Values estimated by a neural network for possibly hypothetical materials (not first-principles results):

We ran ML-r2SCAN on IrPdSi [P4/nmm] and found that its ħω_p (intraband, unscreened) is 4.95 eV. We ran ML-r2SCAN on SrNi6SnAu5 [P42/n] and found that its lowest Drude plasma frequency is 2.74 eV. When ErY2As2 [P4/mbm] is calculated with ML-r2SCAN+rVV10, the lowest Drude plasma frequency is 1.96 eV. When Y2GeSe [I4/mmm] is calculated with ML-r2SCAN+rVV10, the cohesive energy is 5.49 eV/atom.